Machine-learning estimates, not calculations

With ML-predicted DFT-HSE06, we obtain for As at the O position complexed with an interstitial vanadium atom in O1 Zn1 a binding energy (positive if they attract) (between neutral defects) of 2.05 eV.
With estimated DFT-HSE06, we obtain for the (B_Al–Sc_Al) defect complex in α-Al₂O₃ [R3̄c] a binding energy (positive if they attract) (B_Al(+1) + Sc_Al(0) → B_Al–Sc_Al(+1)) of 0.49 eV.
Calculations on the (Beᵢ–Cᵢ) defect complex in Si with ML-DFT-HSE06 yield a binding energy (positive if they attract) (between neutral defects) of 2.11 eV.
Calculations on the (C_Ga–Fᵢ) defect complex in Ga1 N1 with estimated DFT-HSE06 yield a binding energy (positive if they attract) (Fermi level at mid-gap) of 1.48 eV.
With ML-DFT-HSE06, we obtain for the (N_O–S_O) defect complex in Hf1 O2 [Pca2₁] a binding energy (positive if they attract) (N_O(-1) + S_O(+2) → N_O–S_O(+1)) of 1.8 eV.
With ML-estimated DFT-HSE06, we obtain for the (Sn_Zr–Niᵢ) defect complex in monoclinic ZrO₂ a binding energy (positive if they attract) (Sn_Zr(0) + Ni_i(+1) → Sn_Zr–Ni_i(+1)) of 0.25 eV.
With ML-predicted DFT-HSE06, we obtain for Ga on As's site next to Sc on Ga's site in zinc-blende GaAs [F-43m] a binding energy (positive if they attract) (Fermi level at mid-gap) of 0.18 eV.
Calculations on the (Hf_Ga–Beᵢ) defect complex in beta-Ga₂O₃ with ML-DFT-HSE06 yield a binding energy (positive if they attract) (Fermi level at mid-gap) of -0.78 eV.
With estimated DFT-HSE06, we obtain for the (Cd_C–Si_C) defect complex in 4H-SiC a binding energy (positive if they attract) (Fermi level at mid-gap) of 0.56 eV.
With ML-predicted DFT-HSE06, we obtain for the (Mg_B–Fᵢ) defect complex in hexagonal BN a binding energy (positive if they attract) (Mg_B(0) + F_i(-1) → Mg_B–F_i(-1)) of 1.9 eV.
With ML-DFT-HSE06, we obtain for the (F_O–Nᵢ) defect complex in alpha-quartz SiO₂ a binding energy (positive if they attract) (F_O(+1) + N_i(0) → F_O–N_i(+1)) of 1.12 eV.
Calculations on the (Mn_Al–Va_N) defect complex in Al1 N1 with surrogate DFT-HSE06 yield a binding energy (positive if they attract) (Mn_Al(+1) + v_N(+2) → Mn_Al–v_N(+3)) of 0.35 eV.
With ML-estimated DFT-HSE06, we obtain for F on Se's site next to interstitial Co in zinc-blende ZnSe [F-43m] a binding energy (positive if they attract) (F_Se(-1) + Co_i(+1) → F_Se–Co_i(0)) of 1.18 eV.